Estimated by a model fitted to DFT

## Cmc21 MoP2(010) on P42/mnm RuIn3(001)
ML-r²SCAN+rVV10 results
remark: this method failed a lab check: work of separation
work of separation per unit area: 1.62 J m-2

## Ti₂GaN (0001) on SrCl₂ (111)
ML-r²SCAN+rVV10 results
remark: this method failed a lab check: work of separation
work of separation per unit area: 0.73 J m-2

## WSi₂ (110) on Ni₃B (010)
ML-r²SCAN+rVV10 results
work of separation per unit area: 4.97 J m-2

## CuPd(110) on TaN(10−11) (ε-TaN structure)
ML-r²SCAN+rVV10 results
remark: this method has passed no lab check, and failed one on pairs that react
interface separation energy: 3.17 J m-2

## I-42d CdSiAs2(101) on P42/mnm TiO2(110)
ML-r²SCAN+rVV10 results
work of separation per unit area: 0.39 J m-2

## P-3m1 PtSe2(0001) on F-43m GaP(111)B
ML-r²SCAN+rVV10 results
remark: this method failed a lab check: work of separation
work of separation per unit area: 0.52 J m-2

## TeO₃ (011̄2) on GaF₃ (011̄2)
ML-r²SCAN+rVV10 results
work of separation per unit area: 2.28 J m-2

## V₃B₂ (110) on YGa₂ (101̄1)
ML-r²SCAN+rVV10 results
work of separation per unit area: 3.44 J m-2

## Cr₃C₂ (001) on MgGeN₂ (010)
ML-r²SCAN+rVV10 results
remark: this method failed a lab check: work of separation
work of separation per unit area: 3.13 J m-2

## F-43m SiGe(110) on P-43m Cu3NbSe4(110)
ML-r²SCAN+rVV10 results
work of separation per unit area: 1.05 J m-2

## Ti₃Al (101̄0) on InBr (010)
ML-r²SCAN+rVV10 results
remark: this method failed a lab check: work of separation
work of separation per unit area: 1.93 J m-2

## ZrTe (101̄0) on Ag₂BaS₂ (0001)
ML-r²SCAN+rVV10 results
remark: this method failed a lab check: work of separation
work of separation per unit area: 0.59 J m-2

## SrAg₅ (0001) on Mo₂N (101)
ML-r²SCAN+rVV10 results
work of separation per unit area: 2.7 J m-2

## Ni (100) on HoRh (110)
ML-r²SCAN+rVV10 results
work of separation per unit area: 3.6 J m-2

## BaNiF₆ (101̄0) on MgTe₂ (100)
ML-r²SCAN+rVV10 results
work of separation per unit area: 0.99 J m-2

## Ti₃Al (0001) on Nb₅Te₄ (100)
ML-r²SCAN+rVV10 results
work of separation per unit area: 1.59 J m-2

## ScAl₃ (111) on LiTl (110)
ML-r²SCAN+rVV10 results
work of separation per unit area: 1.53 J m-2

## Li₂O (111) on SrBiO₃ (011)
ML-r²SCAN+rVV10 results
work of separation per unit area: 0.7 J m-2

## P4/mmm MnPt(110) on Fm-3m KI(100)
ML-r²SCAN+rVV10 results
remark: this method failed a lab check: work of separation
work of separation per unit area: 0.53 J m-2

## Ta (111) on CsAu (110)
ML-r²SCAN+rVV10 results
remark: this method failed a lab check: work of separation
work of separation per unit area: 1.6 J m-2

## ZrH₂ (101) on AlB₂ (101̄1)
ML-r²SCAN+rVV10 results
work of separation per unit area: 2.6 J m-2

## DyH₂ (110) on InSe (0001) (P6₃/mmc)
ML-r²SCAN+rVV10 results
remark: this method failed a lab check: work of separation
work of separation per unit area: 0.69 J m-2

## P63/mmc Er(10-11) on I4/mmm Rb2CaH4(001)
ML-r²SCAN+rVV10 results
remark: this method failed a lab check: work of separation
work of separation per unit area: 0.63 J m-2

## ZrH₂ (112) on Ge (110)
ML-r²SCAN+rVV10 results
remark: this method failed a lab check: work of separation
work of separation per unit area: 2.08 J m-2

## Sr₂TiO₄ (001) on BaWO₄ (001)
ML-r²SCAN+rVV10 results
work of separation per unit area: 0.88 J m-2

## W₂C (101) on Li₂Se (111)
ML-r²SCAN+rVV10 results
remark: this method failed a lab check: work of separation
work of separation per unit area: 1.35 J m-2

## La (001) bonded to YB-terminated YB₂ (112̄1) (aluminium diboride structure)
ML-r²SCAN+rVV10 results
remark: this method has passed no lab check, and failed one on pairs that react
interface separation energy: 2.33 J m-2

## Ir (111) bonded to TaN-terminated Ta₂N (112̄1) (ε-Fe2N structure)
ML-r²SCAN+rVV10 results
remark: this method has passed no lab check, and failed one on pairs that react
interface separation energy: 5.25 J m-2

## PbS (111) on ThCl₄ (100)
ML-r²SCAN+rVV10 results
work of separation per unit area: 0.22 J m-2

## AlN (101̄0) on CdAs₂O₆ (101̄2)
ML-r²SCAN+rVV10 results
work of separation per unit area: 2.07 J m-2

## LaPb₃ (100) on RbGeI₃ (110)
ML-r²SCAN+rVV10 results
remark: this method failed a lab check: work of separation
work of separation per unit area: 0.58 J m-2

## Co₂FeAl (100) on CoSn₂ (101)
ML-r²SCAN+rVV10 results
work of separation per unit area: 2.91 J m-2